Neural-network predictions for materials that may not exist (not calculations):

Vac_{Al} in MgAl2SiO6 in P212121 was studied in ML-r²SCAN with HSE06 band edges (remark: further charges may be stable), where its transition level above valence band (0/-1) equals 1.82 eV.

LaV2Al20 in Fd-3m was studied in ML-r2SCAN meta-GGA, where its plasma frequency equals 2.75 eV.

La2ZnO4 in Pnma was studied in ML-r²SCANh (remark: without LO-TO splitting), where its highest zone-center phonon frequency equals 669 cm-1.

Within ML-r2SCAN meta-GGA, Os on AlGaSb2(001) is found to have an interface energy of 1.47 J/m².

Within ML-r2SCAN meta-GGA, Li2Ca6SbRhO12 in P3m1 is found to have a plasma frequency of 0.54 eV.

The (110) surface of TaPtSi in Fdd2 was studied in ML-r2SCAN meta-GGA, where its surface energy equals 2.06 J/m2.

Within ML-r²SCAN+rVV10 with HSE06 band edges, monolayer TiS3 on TaC(100) (remark: this method failed a lab check) is found to have an electron barrier of 0.10 eV.

Within ML-r2SCAN meta-GGA, a-Si24Al7.3Y6.9O47N14.8 (remark: a learned potential made the glass) is found to have a predicted gap with tail states of 3.72 eV.

a film of crystalline Ta3WN4 on a-Al2O3 was studied in ML-r2SCAN meta-GGA (remark: a learned potential made the glass; this method failed a lab check), where its effective work function equals 5.01 eV.

Ni2AtO5 in P1 was studied in ML-r²SCAN+U, where its predicted band gap equals 0.35 eV.

Rb2TeCl6(110) on Rb2Se3(010), fit 2 was studied in ML-r²SCAN+rVV10 with HSE06 band edges, where its valence offset (film less substrate) equals -2.03 eV.

the NbN(100)/single-layer MoS2 contact was studied in ML-r²SCAN+rVV10 with HSE06 band edges (remark: this method failed a lab check), where its electron barrier equals 0.26 eV.